K2Li2S4Zr in No. 12 by ML-r²SCAN+rVV10 -> static permittivity 18.7
CaF3InO in No. 9 by ML-HSE06 -> static permittivity 9.2
Ca2CuFeO3Se in No. 129 by ML-r²SCAN and PBEsol+U -> static permittivity 22.6
LiMnO(AsO4) in P-1 by ML-r²SCAN+U and HSE06 -> static permittivity 15.0
Ba2BeO2Cl2 in C2/m by ML-HSEsol -> static permittivity 9.3
F4NaNd in No. 143 by ML-r²SCAN and HSE06 -> static permittivity 9.8
Rb2TaNiSe4 in Fddd by ML-r²SCAN+rVV10 -> static permittivity 7.9
AlNbO4 (aluminum orthoniobate) in No. 59 by ML-r²SCAN+U, with HSE06's ε∞ -> static permittivity 20.6
MnO6TiZr in No. 102 by ML-r²SCAN+U and HSE06 -> static permittivity 40.3
CuLaSe2 in No. 14 by ML-r2SCAN -> static permittivity 19.4
O8PdRe2 in No. 20 by ML-r2SCAN -> static permittivity 5.04
CaFe2O4-type strontium yttrate by ML-r2SCAN -> static permittivity 18.8
O6SeSiSr in No. 4 by ML-r2SCAN -> static permittivity 9.0
GdP2S6Tl in No. 4 by ML-r²SCAN+rVV10 and HSE06 -> static permittivity 11.1
AsGa2PS7Sr in No. 4 by ML-r2SCAN -> static permittivity 9.8
LiMnO2 (lithium manganese dioxide) in No. 14 by ML-r²SCAN+U and HSE06 -> static permittivity 15.3